Task: estimate the ML-r²SCAN and r²SCAN+rVV10 result for CsH3ClO3F (space group P2_1/c, No. 14).
Answer: electronic permittivity 2.30

Task: estimate the ML-r²SCAN+rVV10 result for zinc selenide (110) on a ruthenium aluminide (110) substrate (remark: this method failed a lab check).
Answer: work of separation 1.99 J/m²

Task: estimate the ML-r²SCAN+rVV10 and HSE06 result for KLaGeSe4 (space group P1, No. 1).
Answer: static permittivity 10.8

Task: estimate the ML-r²SCAN+rVV10 result for zirconium disilicide (010) on a vanadium monoboride (010) substrate (remark: this method failed a lab check).
Answer: work of separation 5.10 J/m²